Machine-learning estimates, not calculations

With surrogate HSE06, we obtain for Sn$_\text{Zn}$-P$_\text{O}$ in wurtzite ZnO a binding energy (positive if they attract) (between neutral defects) of 2.49 eV.
Calculations on Cr$_\text{i}$-N$_\text{O}$ in monoclinic HfO$_2$ with estimated HSE06 yield a binding energy (positive if they attract) (between neutral defects) of 2.84 eV.
With surrogate HSE06, we obtain for the complex formed by interstitial vanadium and interstitial O in sapphire (Al$_2$O$_3$) a binding energy (positive if they attract) (O_i(-2) + vanadium_i(-1) → O_i–vanadium_i(-3)) of 0.17 eV.
Calculations on B on Si's site next to interstitial vanadium (V, which isn't a vacancy) in zinc-blende SiGe in F-43m (an ordered alloy) with surrogate HSE06 yield a binding energy (positive if they attract) (between neutral defects) of 1.46 eV.
Calculations on P$_\text{O}$-Ag$_\text{Hf}$ in hafnon (HfSiO$_4$) with estimated HSE06 yield a binding energy (positive if they attract) (Ag_Hf(-1) + P_O(+3) → Ag_Hf–P_O(+2)) of 5.23 eV.
With ML-HSE06, we obtain for I on Si's site next to interstitial Be in diamond cubic Si in Fd-3m a binding energy (positive if they attract) (between neutral defects) of 1.02 eV.
Calculations on the complex formed by interstitial Ni and a substitutional vanadium impurity at the Si site in 4H-SiC in No. 186 with ML-predicted HSE06 yield a binding energy (positive if they attract) (Fermi level at the valence band's top) of -0.03 eV.
Calculations on V$_\text{S}$-Hf$_\text{Mo}$ in molybdenite (MoS$_2$) in No. 194 with ML-HSE06 yield a binding energy (positive if they attract) (Fermi level at mid-gap) of 0.32 eV.
With surrogate HSE06, we obtain for Ni$_\text{i}$-C$_\text{i}$ in m-ZrO$_2$ a binding energy (positive if they attract) (C_i(+1) + Ni_i(+1) → C_i–Ni_i(+2)) of 0.39 eV.
Calculations on a substitutional rhenium impurity at the tin site paired with a missing oxygen atom in rutile tin dioxide with ML-predicted HSE06 yield a binding energy (positive if they attract) (Fermi level at the valence band's top) of -2.01 eV.
Calculations on Sb$_\text{C}$-In$_\text{C}$ in diamond (C) with ML-estimated HSE06 yield a binding energy (positive if they attract) (In_C(-1) + Sb_C(+1) → In_C–Sb_C(0)) of -0.62 eV.
With ML-HSE06, we obtain for N on Ga's site next to interstitial Mn in wurtzite GaN in P63mc a binding energy (positive if they attract) (between neutral defects) of 3.13 eV.
Calculations on F$_\text{O}$-As$_\text{O}$ in monoclinic Ga$_2$O$_3$ with surrogate HSE06 yield a binding energy (positive if they attract) (As_O(-1) + F_O(+1) → As_O–F_O(0)) of 0.72 eV.
Calculations on N on Se's site next to Sr on W's site in 2H-WSe2 in P63/mmc with estimated HSE06 yield a binding energy (positive if they attract) (N_Se(0) + Sr_W(+1) → N_Se–Sr_W(+1)) of 0.94 eV.
With ML-predicted HSE06, we obtain for C$_\text{i}$-B$_\text{Si}$ in low quartz (SiO$_2$) a binding energy (positive if they attract) (B_Si(-1) + C_i(0) → B_Si–C_i(-1)) of 1.03 eV.
Calculations on Sn on In's site next to interstitial N in InGaZnO4 in P2/m (an ordered alloy) with ML-predicted HSE06 yield a binding energy (positive if they attract) (Sn_In(+1) + N_i(0) → Sn_In–N_i(+1)) of -0.1 eV.
With ML-estimated HSE06, we obtain for H$_\text{i}$-Sc$_\text{Si}$ in β-Si$_3$N$_4$ in No. 176 a binding energy (positive if they attract) (Sc_Si(-1) + H_i(-1) → Sc_Si–H_i(-2)) of -0.18 eV.
With ML-estimated HSE06, we obtain for Te$_\text{O}$-Ag$_\text{Si}$ in sinoite (Si$_2$N$_2$O) a binding energy (positive if they attract) (between neutral defects) of 3.36 eV.
With ML-estimated HSE06, we obtain for Be$_\text{i}$-B$_\text{In}$ in zinc-blende InP in No. 216 a binding energy (positive if they attract) (between neutral defects) of 0.8 eV.
Calculations on F on Ge's site next to Sn on Ge's site in diamond-cubic Ge in Fd-3m with ML-predicted HSE06 yield a binding energy (positive if they attract) (F_Ge(+2) + Sn_Ge(0) → F_Ge–Sn_Ge(+2)) of 0.61 eV.
Calculations on F$_\text{i}$-C$_\text{i}$ in h-BN in No. 194 with surrogate HSE06 yield a binding energy (positive if they attract) (C_i(0) + F_i(-1) → C_i–F_i(-1)) of 1.43 eV.
With ML-HSE06, we obtain for Si on As's site next to interstitial Li in zinc-blende GaAs in F-43m a binding energy (positive if they attract) (Fermi level at mid-gap) of 0.37 eV.
Calculations on Mg$_\text{Si}$-C$_\text{Si}$ in zircon (ZrSiO$_4$) with surrogate HSE06 yield a binding energy (positive if they attract) (between neutral defects) of 1.09 eV.
With surrogate HSE06, we obtain for V$_\text{Zr}$-Li$_\text{Hf}$ in HfZrO$_4$ in No. 7 (ordered mixed crystal) a binding energy (positive if they attract) (between neutral defects) of 1.41 eV.
Calculations on Cr$_\text{i}$-Ga$_\text{Al}$ in wurtzite AlN in No. 186 with estimated HSE06 yield a binding energy (positive if they attract) (Ga_Al(0) + Cr_i(+2) → Ga_Al–Cr_i(+2)) of 0.08 eV.
With ML-HSE06, we obtain for C on Ga's site next to interstitial N in zinc-blende GaSb in F-43m a binding energy (positive if they attract) (Fermi level at mid-gap) of 1.2 eV.
With ML-estimated HSE06, we obtain for Mg$_\text{Cd}$-Ge$_\text{Cd}$ in zinc-blende CdTe in No. 216 a binding energy (positive if they attract) (Ge_Cd(+2) + Mg_Cd(0) → Ge_Cd–Mg_Cd(+2)) of 0.07 eV.
Calculations on Sr$_\text{Ge}$-P$_\text{Ge}$ in argutite (GeO$_2$) with ML-estimated HSE06 yield a binding energy (positive if they attract) (P_Ge(+1) + Sr_Ge(+1) → P_Ge–Sr_Ge(+2)) of 0.65 eV.
Calculations on Ge on Ga's site next to interstitial O in CuAu-I ordered InGaAs2 in P-4m2 (an ordered alloy) with ML-estimated HSE06 yield a binding energy (positive if they attract) (between neutral defects) of 0.09 eV.
Calculations on Si$_\text{W}$-Fe$_\text{W}$ in 2H-WS$_2$ in No. 194 with ML-estimated HSE06 yield a binding energy (positive if they attract) (Fe_W(0) + Si_W(0) → Fe_W–Si_W(0)) of 0.05 eV.
With estimated HSE06, we obtain for Y$_\text{Ti}$-B$_\text{Ti}$ in tetragonal SrTiO$_3$ a binding energy (positive if they attract) (B_Ti(+1) + Y_Ti(-1) → B_Ti–Y_Ti(0)) of 0.47 eV.
Calculations on P$_\text{Al}$-C$_\text{As}$ in cubic AlAs with ML-HSE06 yield a binding energy (positive if they attract) (C_As(-1) + P_Al(+2) → C_As–P_Al(+1)) of 0.98 eV.